These calculated values have been blurred a little, so none is exact

| formula | space group | case | method | result |
|---|---|---|---|---|
| Rh | Fm-3m | In migration by the vacancy mechanism, fcc, on Rh's site, paired with a vacancy of Rh | approximate r²SCAN | migration barrier (in all three dimensions) 2.48 eV |
| BN | P63/mmc | Ta migration by the interstitial mechanism, hexagonal, charge +2, unpaired electrons: 3 | approximate r²SCAN | migration barrier (within the (0 0 1) plane) 1.86 eV |